Rough figures, taken from calculations and perturbed at random

ordered Hf₀.₅Zr₀.₅O₂ in Pc, #7, substitutional C impurity at the O site next to a substitutional Y impurity at the Zr site, an ordered alloy by approximate HSE → transition level above valence band (-1/-2) 3.61 eV
wurtzite AlN, substitutional Be impurity at the Al site next to a substitutional Ca impurity at the Al site by approximate HSE (remark: the host may rearrange around Be_Al–Ca_Al(+2); the host may rearrange around Be_Al–Ca_Al(+1)) → transition level above valence band (+2/+1) 0.41 eV
alpha-Al₂O₃, substitutional C impurity at the O site next to a missing O atom by approximate HSE (remark: C_O–v_O(+6) can rearrange into a lower defect; the host may rearrange around C_O–v_O(+6); C_O–v_O(+6) may not be converged; C_O–v_O(+5) can rearrange into a lower defect; C_O–v_O(+5) may not be converged) → transition level above valence band (+6/+5) 1.01 eV
4H-SiC in P63mc, B on C's site next to S on C's site by approximate HSE → transition level above valence band (+1/0) 2.76 eV
monoclinic HfO2 in P21/c, F on O's site next to a vacancy of O by approximate HSE → transition level above valence band (0/-1) 5.89 eV
α-Ge, vacancy by approximate HSE → transition level above valence band (-1/-2) 0.44 eV
CuAu-type In₀.₅Ga₀.₅As, substitutional Sn impurity at the In site next to a missing In atom, an ordered alloy by approximate HSE (remark: Sn_In–v_In can rearrange into a lower defect) → transition level above valence band (0/-1) 0.43 eV
α-GaN, substitutional C impurity at the Ga site next to a substitutional Mn impurity at the Ga site by approximate HSE → transition level above valence band (+3/+2) 0.44 eV
hexagonal La₂O₃, substitutional Al impurity at the La site next to a substitutional F impurity at the O site by approximate HSE → transition level above valence band (+1/0) 4.57 eV
β-N₄Si₃, substitutional Ge impurity at the Si site next to a substitutional Ti impurity at the Si site by approximate HSE → transition level above valence band (0/-1) 3.94 eV
HfO₄Si in I4₁/amd, #141, oxygen divacancy by approximate HSE → transition level above valence band (+1/0) 4.58 eV
wurtzite ZnO in P63mc, vacancy of O next to a vacancy of Zn by approximate HSE → transition level above valence band (+2/+1) -0.3 eV
zinc blende AsGa in F4̄3m, #216, substitutional O impurity at the As site next to the H interstitial by approximate HSE → transition level above valence band (+2/0) 0.41 eV
monoclinic O₂Zr, substitutional Cl impurity at the O site next to a substitutional Y impurity at the Zr site by approximate HSE → transition level above valence band (0/-1) 5.3 eV
diamond cubic Si in Fd3̄m, #227, Ga-vacancy complex by approximate HSE (remark: at or just beyond a band edge in HSE06) → transition level above valence band (-1/-2) 1.03 eV
Cu2O in Pn-3m, Cl on O's site next to N on O's site by approximate HSE (remark: Cl_O–N_O(-1) has rearranged away from the named sites; Cl_O–N_O can rearrange into a lower defect) → transition level above valence band (0/-1) 1.66 eV